Neural-network predictions.

Formula, Space group, System, Method, Remark, Result
"P-4m2 Ga2AsP(001) [zincblende (100)] on F-43m GaAs(100), fit 2", -, -, ML-r2SCAN+rVV10 with HSE06 band edges, -, valence offset (film less substrate) -0.24 eV
MgCu2GeTe3S, #8, "V_S center, in the growth that favours it most", ML-r2SCAN+rVV10 with HSE06 band edges, further charges may be stable, formation energy with Fermi level in mid gap 1.63 eV
Cs2SbAsPb2Se6, #15, -, ML-r²SCAN, -, electronic permittivity 7.51
CsDyMo2O8, P2/c, -, ML-r²SCAN, -, bulk modulus 40.4 GPa